{"formula": "orthorhombic Fe3C(010) contact on orthorhombic ZrGeTe4(010)", "xc": "ML-r²SCAN+rVV10 with HSE06 band edges", "remark": "this method failed a lab check", "electron injection barrier [eV]": 0.34}
{"formula": "I4/mcm CuAl2(110) on P42/mnm MgF2(101), fit 2", "xc": "ML-r²SCAN+rVV10 with HSE06 band edges", "remark": "this method failed a lab check", "electron injection barrier [eV]": 2.63}
{"formula": "tetragonal Ta5Si3(101) contact on tetragonal BaHfN2(001)", "xc": "ML-r²SCAN+rVV10 with HSE06 band edges", "remark": "this method failed a lab check", "electron injection barrier [eV]": 0.04}
{"formula": "fluorite-type NiSi2(110) contact on cubic Mg2Ge(111)", "xc": "ML-r²SCAN+rVV10 with HSE06 band edges", "remark": "this method failed a lab check", "electron injection barrier [eV]": 0.21}
{"formula": "hexagonal BaAg5(10-10) contact on monoclinic AlNbO4(001)", "xc": "ML-r²SCAN+rVV10 with HSE06 band edges", "remark": "this method failed a lab check", "electron injection barrier [eV]": 0.27}
{"formula": "hexagonal Zr(0001) contact on hexagonal BeO(11-20)", "xc": "ML-r²SCAN+rVV10 with HSE06 band edges", "remark": "this method failed a lab check", "electron injection barrier [eV]": 4.46}
{"formula": "rutile RuO2(101) contact on rhombohedral CdCl2(0001)", "xc": "ML-r²SCAN+rVV10 with HSE06 band edges", "remark": "this method failed a lab check", "electron injection barrier [eV]": 1.09}
{"formula": "Pnma TiB(001) on F-43m CdSe(100)", "xc": "ML-r²SCAN+rVV10 with HSE06 band edges", "remark": "this method failed a lab check", "electron injection barrier [eV]": -0.05}
{"formula": "hexagonal PtSb(10-11) contact on K2NiS2(011) [Immm]", "xc": "ML-r²SCAN+rVV10 with HSE06 band edges", "remark": "this method failed a lab check", "electron injection barrier [eV]": 1.00}
{"formula": "hexagonal Nb4AlC3(0001) contact on cubic GaP(110)", "xc": "ML-r²SCAN+rVV10 with HSE06 band edges", "remark": "this method failed a lab check", "electron injection barrier [eV]": 0.98}
{"formula": "cubic AuZn(110) contact on rhombohedral MoS2(0001)", "xc": "ML-r²SCAN+rVV10 with HSE06 band edges", "remark": "this method failed a lab check", "electron injection barrier [eV]": 0.46}
{"formula": "P-3m1 PtTe2(0001) on P2/c GdTaO4(010)", "xc": "ML-r²SCAN+rVV10 with HSE06 band edges", "remark": "this method failed a lab check; 4f levels left out", "electron injection barrier [eV]": 1.75}
{"formula": "P4/mbm Nb3B2(100) on Cmce FeSi2(201)", "xc": "ML-r²SCAN+rVV10 with HSE06 band edges", "remark": "this method failed a lab check", "electron injection barrier [eV]": 1.00}
{"formula": "Pnnm PtGe2(010) on Pnma MoO3(100)", "xc": "ML-r²SCAN+rVV10 with HSE06 band edges", "remark": "this method failed a lab check", "electron injection barrier [eV]": 0.27}
{"formula": "Pmmn Ag3Sn(100) on I-42d CdGeAs2(110)", "xc": "ML-r²SCAN+rVV10 with HSE06 band edges", "remark": "this method failed a lab check", "electron injection barrier [eV]": 0.02}
{"formula": "P42/mnm CrO2(110) on Pnma LaFeO3(110)", "xc": "ML-r²SCAN+rVV10 with HSE06 band edges", "remark": "this method failed a lab check", "electron injection barrier [eV]": 2.47}